Estimates from a network trained on simulations for possibly hypothetical materials (not calculations)

Nb(110) in contact with Ta-terminated 211 MAX-type Ta2AlC(0001); ML-r2SCAN+rVV10 (remark: this method failed a lab check); interfacial cleavage energy 5.00 J/m2
GaNdH6 (space group No. 166); ML-HSE06; electronic contribution to the dielectric constant 5.76
ScGa2/GaAs(110) metal-semiconductor junction; ML-r2SCAN; specific interface energy γi 0.50 J/m2
Sn3Ta12Sb (space group No. 47); ML-r2SCAN; plasma energy 3.13 eV
Al0.625Ga0.375As0.4375Sb0.5625/In0.3125Al0.375Ga0.3125Sb on AlAs0.4375Sb0.5625(001); ML-HSE06 + SOC (remark: this method failed a lab check); conduction band offset ΔEc (positive if lower in Al0.625Ga0.375As0.4375Sb0.5625) -0.11 eV
NaF(100) [Fm-3m] deposited on AlAs(110) [F-43m]; ML-r2SCAN+rVV10 (remark: this method failed a lab check); work of separation (WoS) 0.48 J/m2
ZnSbAsO6 (space group P-3m1); ML-r2SCAN; average LTC at 300 K excluding isotope scattering, from r2SCAN Boltzmann transport calculations 7.0 W/mK
BaP2O6 (space group No. 21), (010) face; ML-r2SCAN; specific surface energy 0.56 J/m2
BeCo2FeGe2 (space group No. 147), (10-10) face; ML-r2SCAN; specific surface energy 1.55 J/m2
a-GeAsTeS (atomic ratio Ge:As:Te:S = 18:20:15:47); ML-r2SCAN with HSE06's shift (remark: a learned potential made the glass; this method failed a lab check); predicted optical band gap (Tauc) 1.47 eV
In2Cs3H8I13 (space group No. 2); ML-r2SCAN+rVV10; effective hole mass 3.8 mₑ
ThRu3 (space group I4/m); ML-r2SCAN; plasma energy 2.93 eV
Ti (space group No. 194), isolated Au solute atom; ML-r2SCAN; enthalpy of solution from the pure element -0.86 eV
Os(0001) on TiB(210) (FeB structure); ML-r2SCAN+rVV10 (remark: this method failed a lab check); interfacial cleavage energy 5.15 J/m2
Sr2H3Cl (space group No. 164), (10-10) face, from the bulk band edges; ML-r2SCAN; E_vac − E_VBM 4.11 eV
Li2MoO2F4 (space group P21/c); ML-r2SCAN (remark: without LO-TO splitting); highest-frequency Γ mode without LO–TO splitting 1001 cm^-1